Neither calculated nor measured, every value below is a machine-learned model's estimate of what the named method would find. Some random noise has been added.

The table lists the ML-estimated HSE06 association energy (energy released on pairing, with all species neutral) for the first-neighbour pair formed by an extra Zr atom between lattice sites and Fe at a site normally held by Si in Si (Fd-3m) as about 1.97 eV.
The pair dissociation energy (energy needed to split the neutral pair into isolated neutral defects) that ML-estimated HSE06 assigns to SiGe, ordered as zinc blende (the real alloy is random) with Ta at an interstitial site sitting right next to a single Pd interstitial is 1.1 eV.
The ML-estimated HSE06 prediction for the binding energy of a pair of adjacent defects in Ge (Fd-3m) comprising Ga occupying one Ge site and Li at an interstitial site (remark: all defects neutral) is 1.13 eV.
Going by ML-estimated HSE06, the defect binding energy (pair and separate parts all uncharged, positive means bound) for a pair of adjacent defects in SiGe, ordered as zinc blende (the real alloy is random) comprising the As-on-Ge substitution and Mg at a site normally held by Ge should be about 1.69 eV.
The ML-estimated HSE06 prediction for the neutral-state binding energy of a complex of substitutional Zr on the Si site and a substitutional P atom at nearest-neighbour separation in Si (Fd-3m) is 1.1 eV.
With the ML-estimated HSE06 functional, the pair binding energy (energy of the isolated neutral defects minus that of the neutral pair) for the 1NN complex of H at an interstitial site with one Cu atom in an interstitial position in SiGe works out to about 1.5 eV.
Property: sequential binding energy (energy with which the preformed neutral cluster holds one further neutral interstitial); system: the defect in Si made by adding the Fe_i defect to a vacancy with four Al on neighbouring lattice sites; ML-estimated HSE06 value: 2.4 eV.
We report the ML-estimated HSE06 pair binding energy (energy of the isolated neutral defects minus that of the neutral pair) for a substitutional Cr atom and Na substituting for Ge on neighbouring sites in Ge (Fd-3m) as about 1.2 eV.
